At the ML-r2SCAN+rVV10 level, barium lanthanum yttrium oxynitride glass (Ba$_{0.54}$La$_{0.31}$Y$_{0.15}$O$_{0.516}$N$_{0.476}$) (remark: a learned potential made the glass) shows a density of 5.4 g/cm³.